LuSnO4 in P-1 by ML-DFT-r2SCAN => electronic permittivity 4.18
AcFeIO6 in P312 by ML-DFT-HSE06 => electronic permittivity 3.91
PtSn₂SeS₂ in P2₁3 by ML-DFT-HSE06 => electronic permittivity 13.6
Co₄Ga₃B₂F₂₄ in P1 by ML-r2SCAN+U and HSE06 => electronic permittivity 2.08